Output of a DFT surrogate for materials that may not exist (not first-principles results):

## Ac$_3$PdO$_6$ [R$\bar{3}$, no. 148]
ML-r²SCAN results
hole density of states mass: 14.4 m_e

## SrBi2OsO6 [R3]
ML-r²SCAN results
vibrational free energy (200 K): 31.5 meV/atom

## B$_7$AlP$_8$ [F$\bar{4}$3m, no. 216]
ML-r2SCAN+rVV10 results
elastic constant (C44): 152.5 GPa

## SrF$_2$ (110)/Na (110) interface
ML-r2SCAN+rVV10 results
spacing: 2.42 Å

## RbTmS$_2$ (0001) on top of SnO (001)
ML-r2SCAN+rVV10 results
shortest distance across: 3.80 Å

## VFe$_2$Be [Fm$\bar{3}$m, no. 225]
ML-r²SCAN results
largest atomic moment: 1.76 μB

## MgB2SiN4 [I-42m]
ML-DD-r2SCANH with spin-orbit coupling results
excess of the least direct gap over the band gap by DD-r2SCANH: 0.196 eV

## Ca2MoO4(SeO3) [P21], at 300 K
ML-r²SCAN results
isochoric heat capacity: 2.11 MJ/(m³ K)